Estimates for ideal, clean interfaces

Formula  Functional  Work of separation per unit area [J/m²]
PtIn₂ (111)/Ag (110) stack  ML-estimated r2SCAN+rVV10  2